Approximate values from a learned model for possibly hypothetical materials (not first-principles results).

crystal & symmetry & system & functional & remark & result \\
\hline
Mg$_2$Ir$_2$Ge & P4/mbm & - & ML-r2SCAN & - & ΔE$_f$ -0.40 eV per atom \\
interface between crystalline Ti and amorphous ZrO$_2$, interfacial oxygen 2 nm⁻² & - & - & ML-r2SCAN & a learned potential made the glass & W$_{sep}$ (unrelaxed) 4.97 J m-2 \\
SiSrO$_x$ glass (Si:Sr = 80:20) & - & - & ML-r2SCAN & a learned potential made the glass & formation energy -3.00 eV per atom \\
Si(110) with a Ti$_2$Pd overlayer, with Pd segregation & - & - & ML-r²SCAN with HSE06 band edges & this method failed a lab check & Schottky barrier to the conduction band 0.47 eV \\
Cu(100)/1L ZrS$_3$ & - & - & ML-r²SCAN+rVV10 with HSE06 band edges & this method failed a lab check & Schottky barrier to the conduction band 0.25 eV \\
YbAg$_6$Ge$_2$ & I4cm & - & ML-r2SCAN & - & bulk modulus K 88 GPa \\
Sr4FeMoO8 & C2/m & - & ML-r²SCAN+U & - & rigidity modulus 64 GPa \\
In2SbAs & P212121 & (011) surface & ML-r²SCAN+rVV10 & - & surface formation energy 0.59 J m-2 \\